Surrogate-model predictions

formula & method & interface separation energy [J/m2] \\
\hline
Pt3Ge (101) [I4/mcm]/Ni3S2 (01-12) [R32] junction & ML-predicted r²SCAN+rVV10 & 2.82 \\